## SrBa2Sn [P4mm]
ML-DFT (r2SCAN) results
Debye sound velocity v$_{D}$: 1.8 km s⁻¹